Output of a DFT surrogate for possibly hypothetical materials (not simulated directly).

## copper, Se in dilute solid solution
ML-DFT (r2SCAN) results
enthalpy of solution from the pure element: 0.7 eV

## iridium (Fm3̄m, cubic), Zn in dilute solid solution
ML-DFT (r2SCAN) results
enthalpy of solution from the pure element: -0.2 eV

## Hf (P63/mmc), dilute Si solute
ML-DFT (r2SCAN) results
enthalpy of solution from the pure element: -0.6 eV

## iron (Im3̄m, cubic), Ag in dilute solid solution
ML-DFT (r2SCAN) results
enthalpy of solution from the pure element: 2.0 eV

## rhodium (P6/mmm, hexagonal), Pd in dilute solid solution
ML-DFT (r2SCAN) results
enthalpy of solution from the pure element: 0.3 eV

## P (R-3m), dilute Ru solute
ML-r²SCAN+rVV10 results
enthalpy of solution from the pure element: 0.4 eV

## Pt (Pm-3n), dilute V solute
ML-DFT (r2SCAN) results
enthalpy of solution from the pure element: -2.6 eV